ML-r2SCAN meta-GGA predicts that VInSe3 (P21/m) has an electronic contribution to the dielectric constant of 11.2.
ML-r2SCAN+rVV10 with HSE06 band edges predicts that a Cu3Au(111) contact to monolayer arsenene (remark: this method failed a lab check) has an electron injection barrier of 0.66 eV.
ML-r2SCAN+rVV10 gives a (0001)-oriented PbSb2Te4 surface (R-3m) (from the bulk band edges) an ionization potential of 4.82 eV.
ML-r2SCAN meta-GGA gives a (01-18)-oriented YO3H3 surface (R3m) (from the bulk band edges) an ionization potential of 5.88 eV.